Output of a DFT surrogate

We ran ML-DD-RSH-CAM on Si vacancy in CsKSiSeS2 in C2/m (remark: further charges may be stable) and found that its (+/0) CTL above the VBM is 1.38 eV.
We ran ML-r²SCAN on a-Ga₀.₇₇Mg₀.₂₃Ox (remark: a learned potential made the glass) and found that its energy of formation (E_form) is -2.36 eV per atom.
When fluorine-site oxygen in hexagonal HfAg₂F₆ in P-62m is calculated with ML-DD-RSH-CAM (remark: further charges may be stable), the (+/0) CTL above the VBM is 2.25 eV.
We ran ML-HSE on trigonal Ca₃Si₆O₉N₄ in P3 and found that its estimated VBM–CBM gap is 5.86 eV.
When I in Ta at 550 K is calculated with ML-r²SCAN, the grain-boundary segregation free energy ΔG_seg is -1.25 eV.
We ran ML-r²SCAN+rVV10 with HSE06 band edges on hexagonal AcCl₃(10-10) on a trigonal Se(10-10) substrate and found that its VBM of the film relative to the substrate is -2.80 eV.
We ran ML-r²SCAN on orthorhombic Ga₄Sc₄Y₃ in Immm and found that its unscreened plasma frequency is 1.76 eV.
We ran ML-HSE on monoclinic Ga₃ScY₂S₉ in C2/m and found that its estimated VBM–CBM gap is 2.50 eV.
We ran ML-HSE on TiAl35As18P18 in Pm and found that its estimated VBM–CBM gap is 1.44 eV.
When monoclinic RuCoLa₃ in P2₁/m is calculated with ML-r²SCAN, the formation enthalpy is -0.09 eV per atom.
When a dilute solid solution of arsenic in cubic Ca (calcium metal) in Fm-3m is calculated with ML-r²SCAN, the solution energy relative to the elemental solute is -2.26 eV.
We ran ML-r²SCAN on orthorhombic Sn₂PtMg in Imm2 and found that its estimated VBM–CBM gap is 0.00 eV.
When rhombohedral Ti₂MnCaO₆ in R3 is calculated with ML-r²SCAN+U, the bulk modulus B is 161 GPa.
When monoclinic Sb₁₆C₃O in P2/m is calculated with ML-r²SCAN (remark: without LO-TO splitting), the highest Γ-point phonon frequency is 1187 cm-1.
We ran ML-r²SCAN on Cr7Cu6Re6Ag in P4mm and found that its shear modulus is 95 GPa.
When the cubic NaRb₃O(100) surface in Pm-3m is calculated with ML-r²SCAN, the surface energy per unit area is 0.09 J/m².
When amorphous Zr31S69 is calculated with ML-r²SCAN+rVV10 (remark: a learned potential made the glass), the Young's modulus (Y) is 51.8 GPa.
When tetragonal HfBa₂O₄ in I4/mmm is calculated with ML-r²SCAN, quasi-harmonic to first order, the αV/3 at 300 K (r2SCAN) is 9.4 10⁻⁶/K.
We ran ML-r²SCAN+rVV10 on cubic MgTm₆S₁₁ in Pa-3 and found that its mean κ_lat at 300 K with no phonon–isotope scattering (r2SCAN phonon BTE) is 2.18 W/(m K).
We ran ML-r²SCAN on Ag6SnWSe8 in F-43m and found that its optical dielectric constant is 7.07.
We ran ML-HSE on triclinic Sr₄Nb₃O₁₄P in P1 and found that its estimated VBM–CBM gap is 3.87 eV.
We ran ML-r²SCAN on ScAl3 on ZnTe(001) and found that its interfacial energy σ is 0.49 J/m².
We ran ML-r²SCAN with HSE06 band edges on RuO2 on Si(111), with segregated Ti (remark: this method failed a lab check) and found that its n-type barrier height is 0.44 eV.
We ran ML-HSE06 + spin-orbit coupling on the In₀.₃₇₅Ga₀.₆₂₅As/In₀.₅Al₀.₅As₀.₀₆₂₅P₀.₉₃₇₅ heterojunction, strained to InP (001) (remark: this method failed a lab check) and found that its VBM of the first layer relative to the second layer is 0.55 eV.
We ran ML-r²SCAN on HgZr(BO3)2 in R-3 and found that its bulk modulus B is 144 GPa.
We ran ML-r²SCAN on the tetragonal AlCo₂Sc(001) surface in P4/mmm and found that its surface energy per unit area is 2.16 J/m².
When the hexagonal BiSc₄Te₃(20-21) surface in P6₃/mmc is calculated with ML-r²SCAN, the surface energy per unit area is 0.73 J/m².
When monolayer GaSe on PtTe2 is calculated with ML-r²SCAN+rVV10, the unrelaxed work of separation W_sep is 0.24 J/m².
When tetragonal RhMnNp₂Gd₂Ba₄O₁₆ in P4₂nm is calculated with ML-r²SCAN, the estimated VBM–CBM gap is 0.42 eV.
We ran ML-DD-RSH-CAM on the silver vacancy in monoclinic AgLaCaSe₃ in P2₁/m (remark: further charges may be stable) and found that its (0/-) CTL above the VBM is 0.12 eV.
When a dilute solid solution of hafnium in body-centered tetragonal indium metal is calculated with ML-r²SCAN, the solution energy relative to the elemental solute is 0.12 eV.
When amorphous zinc silicon oxynitride (Zn₀.₅₈Si₀.₄₂O₀.₆₀₉N₀.₅₄) is calculated with ML-r²SCAN+rVV10 (remark: a learned potential made the glass), the ρ is 4.12 g/cm^3.